All values below are estimates from a machine-learned model of what the named method would give, not calculations or measurements. Some random noise has been added.

For the complex formed by a Si-on-Te substitution and a N-on-Te substitution in cubic ZnTe, the binding energy (positive if they attract) (between neutral defects) expected from estimated HSE06 is 0.1 eV.
For a Zn–C defect pair (Zn_i–C_F) in cubic CaF2 (No. 225), the binding energy (positive if they attract) (between neutral defects) expected from estimated HSE06 is 3.9 eV.
Our estimated HSE06 estimate of the E$_{bind}$ for neutral pair from neutral constituents (isolated defects minus complex) for W on Y's site next to interstitial Hf in cubic Y2O3 (Ia-3) is 2.14 eV.
If you need the defect-pair binding energy for the carbon adatom paired with an added tungsten atom on top of the layer at nearest-neighbour distance in monolayer MoTe$_2$ (remark: all defects neutral), estimated HSE06 gives about 0.15 eV.
For a Zr–B defect pair (Zr_La–B_La) in hexagonal La2O3, the association energy (energy released on pairing) for neutral defects expected from estimated HSE06 is 0.96 eV.
Applied to an interstitial vanadium atom adjacent to an interstitial Pt atom in GaAs, estimated HSE06 gives the binding energy (neutral defects, positive if bound) as 1.2 eV.
The value we adopt for the estimated HSE06 complex binding energy (neutral pair from neutral constituents, energy released on pairing) of a defect pair of Ge substituting for Ga and the vanadium interstitial in gallium antimonide-I is 0.3 eV.
Question: For a Mo–Na defect pair (Mo_Ga–Na_Ga) in CuAu-I ordered In0.5Ga0.5As (atomically ordered alloy), what is the pairing energy for neutral defects (> 0 is attractive) in estimated HSE06? Answer: about 1.20 eV.
Turning to Se on N's site next to interstitial Li in BN (F-43m), the estimated HSE06 complex binding energy (energy cost of separating the pair) for neutral pair from neutral constituents amounts to about 0.4 eV.
